Estimates for ideal, clean interfaces

ML-predicted r2SCAN+rVV10 predicts that a PtGe(001)/Mo2N(001) stack has a work of separation per unit area of 2.5 J m-2.

ML-predicted r2SCAN+rVV10 gives a ThIr5(11-21)/YB2(10-11) stack a work of separation per unit area of 4.2 J m-2.

ML-predicted r2SCAN+rVV10 predicts that C2/m Gd3BiO3(001) on Fdd2 Au2O3(100) has a work of separation per unit area of 4.5 J m-2.

ML-predicted r2SCAN+rVV10 predicts that a VH2(111)/Fe3Si(111) stack has a work of separation per unit area of 3.2 J m-2.

ML-predicted r2SCAN+rVV10 gives a cubic TaN(100)/YH2(110) stack a work of separation per unit area of 1.8 J m-2.

ML-predicted r2SCAN+rVV10 gives Fd-3m ScNi2(110) on Fm-3m Cu(111) a work of separation per unit area of 3.8 J m-2.

ML-predicted r2SCAN+rVV10 gives a Ba(110)/SrMoO4(112) (scheelite type) stack (remark: this method failed a lab check: a work of adhesion's change between two substrates) an interface separation energy of 1 J m-2.

ML-predicted r2SCAN+rVV10 predicts that a GeSb2Te4(0001)/TiO2(101) (I41/amd) stack has a work of separation per unit area of 0.3 J m-2.